{"formula": "LaSe", "sg": "Fm-3m", "case": "neutral Se vacancy, Se-rich conditions", "xc": "ML-r2SCAN+rVV10", "formation energy E_f [eV]": 5.10}